Output of a DFT surrogate for possibly hypothetical materials (not first-principles results)

ML-r2SCAN run on La₃NbSn₂BN₃ (I4/mmm) finished: absorption of a small sphere in water (400 to 700 nm) = 16 μm²/μm³
ML-r2SCAN run on Zr₄CO (Pnc2) finished: absorption of a small sphere in water (400 to 700 nm) = 16 μm²/μm³
ML-r2SCAN run on Sr₂BRh₃Sn₄ (P4̄m2) finished: absorption of a small sphere in water (400 to 700 nm) = 29 μm²/μm³
ML-r2SCAN run on Y6InO8 (Fm-3m) finished: absorption of a small sphere in water (400 to 700 nm) = 23 μm²/μm³
ML-r2SCAN run on Cr₆PaSi (Pm3̄) finished: absorption of a small sphere in water (400 to 700 nm) = 9 μm²/μm³
ML-r2SCAN run on MgPd₂Al₃ (Pmc2₁) finished: absorption of a small sphere in water (400 to 700 nm) = 15 μm²/μm³
ML-r2SCAN run on Cd₂YN (R3̄m) finished: absorption of a small sphere in water (400 to 700 nm) = 23 μm²/μm³
ML-r2SCAN run on YSc3Ga8 (P3m1) finished: absorption of a small sphere in water (400 to 700 nm) = 11 μm²/μm³
ML-r2SCAN run on Pt₄C (P3̄m1) finished: absorption of a small sphere in water (400 to 700 nm) = 17 μm²/μm³
ML-r2SCAN run on Sc₂TiHf₂ (C2/c) finished: absorption of a small sphere in water (400 to 700 nm) = 15 μm²/μm³
ML-r2SCAN run on Hf₅Sc₁₈Re₁₀Ag₃ (P6̄m2) finished: absorption of a small sphere in water (400 to 700 nm) = 14 μm²/μm³
ML-r2SCAN run on FeAu₆Ga (P4/mmm) finished: absorption of a small sphere in water (400 to 700 nm) = 19 μm²/μm³
ML-r2SCAN run on SrAuZn₂In (Imm2) finished: absorption of a small sphere in water (400 to 700 nm) = 23 μm²/μm³
ML-r2SCAN run on Y₂Ir₄GeSb₃ (P4̄m2) finished: absorption of a small sphere in water (400 to 700 nm) = 15 μm²/μm³
ML-r2SCAN run on La₁₈Y₃MgC₃S₂₀ (R3̄m) finished: absorption of a small sphere in water (400 to 700 nm) = 19 μm²/μm³
ML-r2SCAN run on Ta2Ga (Pnma) finished: absorption of a small sphere in water (400 to 700 nm) = 12 μm²/μm³
ML-r2SCAN run on Ti2Cr2Ge2C (C2/m) finished: absorption of a small sphere in water (400 to 700 nm) = 13 μm²/μm³
ML-r2SCAN run on Hf₂VZn₆ (P6/mmm) finished: absorption of a small sphere in water (400 to 700 nm) = 15 μm²/μm³
ML-r2SCAN run on Y₆RhO₈ (Fm3̄m) finished: absorption of a small sphere in water (400 to 700 nm) = 12 μm²/μm³
ML-r2SCAN run on BaMg₂ (P6₃/mmc) finished: absorption of a small sphere in water (400 to 700 nm) = 29 μm²/μm³
ML-r2SCAN run on AlSiAsPd₆Rh (P4mm) finished: absorption of a small sphere in water (400 to 700 nm) = 16 μm²/μm³
ML-r2SCAN run on La₂Mg₈AlIn₂Ga₃ (P1̄) finished: absorption of a small sphere in water (400 to 700 nm) = 12 μm²/μm³
ML-r²SCAN+rVV10 run on Y5PSe5 (C2/m) finished: absorption of a small sphere in water (400 to 700 nm) = 5.1 μm²/μm³
ML-r2SCAN run on Pd₃PtCu₂ (Cmmm) finished: absorption of a small sphere in water (400 to 700 nm) = 17 μm²/μm³